Estimates, from a fitted model

# ML-estimated index of refraction; ML-estimated highest zone-center phonon frequency [cm-1]; ML-estimated total thermal conductivity [W m⁻¹ K⁻¹]; ML-estimated formation enthalpy [eV per atom]
PdBr: 2.81 240 8.1 -0.36
Na₂CaTe₂O₈: 1.77 790 2.10 -1.86
K2Te3WO10: 1.98 880 1.04 -1.66
(PH₄)₂CuCl₄: 1.74 2600 1.50 -0.48
SrMgTi₂O₆: 2.30 780 3.95 -3.37
CdZn₂La₂O₆: 2.07 630 2.81 -2.59
Rb₂Ca₂Cr₃O₁₂: 1.81 980 1.85 -2.28
Cs₂Se₃O₁₀: 1.60 970 1.38 -1.14